Machine-learning estimates, not calculations

Crystal; Method; Remark; Interfacial work of separation [J/m²]
tantalum ditelluride (20-1)/NbRh3(111) interface; ML-estimated r²SCAN+rVV10; -; 1.82
nickel(II) sulfide (02-21)/Zr9S2(101) interface; ML-estimated r²SCAN+rVV10; -; 4.2
R-3m LiPb(10-11) on Pm-3m ScRh3(100); ML-estimated r²SCAN+rVV10; -; 2.73
C2/m TaTe2(20-1) on Pm-3m TaIr3(111); ML-estimated r²SCAN+rVV10; -; 1.61
Pm-3n Cr3Si(110) on Fm-3m SrS(100); ML-estimated r²SCAN+rVV10; this method failed a lab check: work of separation; 1.61
diniobium carbide (100)/sodium azide (11-20) interface; ML-estimated r²SCAN+rVV10; this method failed a lab check: work of separation; 1.14
holmium(0001)/zinc oxide (0001)A interface; ML-estimated r²SCAN+rVV10; this method failed a lab check: work of separation; 4.02
Pm-3m ScPt3(111) on R-3c GaF3(0001); ML-estimated r²SCAN+rVV10; this method failed a lab check: work of separation; 2.22
ruthenium(0001)/Zr5Ge3(10-10) interface; ML-estimated r²SCAN+rVV10; -; 4.49
hafnium germanate (112)/cadmium(0001) interface; ML-estimated r²SCAN+rVV10; this method failed a lab check: a work of adhesion's change between two substrates; 0.92
rhenium(10-10)/dimolybdenum carbide (010) interface; ML-estimated r²SCAN+rVV10; -; 5.22
zirconium silicon selenide (001)/V2Se9(110) interface; ML-estimated r²SCAN+rVV10; this method failed a lab check: work of separation; 0.24
niobium phosphide (101)/hexagonal cobalt(0001) interface; ML-estimated r²SCAN+rVV10; -; 3.78
TiO2-terminated strontium titanate (001)/chromium(110) interface; ML-estimated r²SCAN+rVV10; this method failed a lab check: a work of adhesion's change between two substrates; 2.2
tantalum arsenide (001)/FeNi3(111) interface; ML-estimated r²SCAN+rVV10; -; 4.71
Pm-3m ScPt(110) on Pm-3m Cu3Au(111); ML-estimated r²SCAN+rVV10; -; 2.86